Surrogate-model predictions

With ML-estimated HSE, we obtain for Ta replacing B adjacent to the N vacancy (Ta$_{B}$–V$_{N}$) in c-BN a pair binding energy (E$_{F}$ at midgap, positive means attraction) of 2.6 eV.
Calculations on the Cr interstitial adjacent to the O interstitial (Cr$_{i}$–O$_{i}$) in hexagonal GaN with ML-predicted HSE yield a pair binding energy (Cr$_{i}$[+] + O$_{i}$[2-] ⇌ (Cr$_{i}$-O$_{i}$)[-], positive means attraction) of 1.67 eV.
With estimated HSE, we obtain for Ge replacing Zn adjacent to Zr replacing Zn (Ge$_{Zn}$–Zr$_{Zn}$) in wurtzite ZnO in P6$_{3}$mc, No. 186 a pair binding energy (Ge$_{Zn}$[0] + Zr$_{Zn}$[2+] ⇌ (Ge$_{Zn}$-Zr$_{Zn}$)[2+], positive means attraction) of 0.27 eV.
With surrogate HSE, we obtain for Ge replacing Zr adjacent to the N interstitial (Ge$_{Zr}$–N$_{i}$) in m-ZrO$_{2}$ a pair binding energy (neutral pair from neutral constituents, positive means attraction) of 0.77 eV.
Calculations on Ag replacing C adjacent to a native C interstitial (Ag$_{C}$–C$_{i}$) in 4H-SiC in P6$_{3}$mc, No. 186 with ML-predicted HSE yield a pair binding energy (neutral pair from neutral constituents, positive means attraction) of 3.33 eV.
With ML-predicted HSE, we obtain for Al on Zr's site next to Cd on Hf's site in HfZrO4 in Pc (an ordered alloy) a pair binding energy (Al$_{Zr}$[0] + Cd$_{Hf}$[-] ⇌ (Al$_{Zr}$-Cd$_{Hf}$)[-], positive means attraction) of 1.08 eV.
Calculations on Al on Si's site next to Cu on Si's site in alpha-quartz SiO2 in P3221 with estimated HSE yield a pair binding energy (Al$_{Si}$[-] + Cu$_{Si}$[0] ⇌ (Al$_{Si}$-Cu$_{Si}$)[-], positive means attraction) of 0.85 eV.
With ML-estimated HSE, we obtain for C replacing N adjacent to Fe replacing Al (C$_{N}$–Fe$_{Al}$) in w-AlN a pair binding energy (C$_{N}$[4+] + Fe$_{Al}$[0] ⇌ (C$_{N}$-Fe$_{Al}$)[4+], positive means attraction) of 1.75 eV.
With ML-HSE, we obtain for Ge on Si's site next to interstitial Fe in β-Si3N4 in P63/m a pair binding energy (Ge$_{Si}$[0] + Fe$_{i}$[+] ⇌ (Ge$_{Si}$-Fe$_{i}$)[+], positive means attraction) of 0.14 eV.
Calculations on a substitutional Cl atom adjacent to a substitutional Te atom (Cl$_{Si}$–Te$_{Si}$) in diamond cubic Si with ML-predicted HSE yield a pair binding energy (Cl$_{Si}$[0] + Te$_{Si}$[0] ⇌ (Cl$_{Si}$-Te$_{Si}$)[0], positive means attraction) of 2.21 eV.
Calculations on Be replacing Hf adjacent to Zr replacing Hf (Be$_{Hf}$–Zr$_{Hf}$) in monoclinic HfO$_{2}$ with ML-HSE yield a pair binding energy (Be$_{Hf}$[0] + Zr$_{Hf}$[0] ⇌ (Be$_{Hf}$-Zr$_{Hf}$)[0], positive means attraction) of 0.14 eV.
Calculations on As replacing Al adjacent to the O vacancy (As$_{Al}$–V$_{O}$) in theta-Al$_{2}$O$_{3}$ with estimated HSE yield a pair binding energy (As$_{Al}$[-] + V$_{O}$[0] ⇌ (As$_{Al}$-V$_{O}$)[-], positive means attraction) of 2.02 eV.
With ML-predicted HSE, we obtain for Be replacing Mo adjacent to C replacing S (Be$_{Mo}$–C$_{S}$) in 2H-MoS$_{2}$ a pair binding energy (Be$_{Mo}$[0] + C$_{S}$[0] + h⁺ ⇌ (Be$_{Mo}$-C$_{S}$)[+], positive means attraction) of 1.52 eV.
Calculations on Mo replacing In adjacent to the Li interstitial (Mo$_{In}$–Li$_{i}$) in bixbyite In$_{2}$O$_{3}$ with surrogate HSE yield a pair binding energy (neutral pair from neutral constituents, positive means attraction) of -0.32 eV.
Calculations on F replacing O adjacent to Ge replacing Zn (F$_{O}$–Ge$_{Zn}$) in InGaZnO$_{4}$ in P2/m, No. 10 (ordered arrangement of the alloy atoms) with estimated HSE yield a pair binding energy (E$_{F}$ at the CBM, positive means attraction) of -0.56 eV.
With estimated HSE, we obtain for Sb replacing Ga adjacent to the Fe interstitial (Sb$_{Ga}$–Fe$_{i}$) in cubic GaAs a pair binding energy (E$_{F}$ at the CBM, positive means attraction) of 0.09 eV.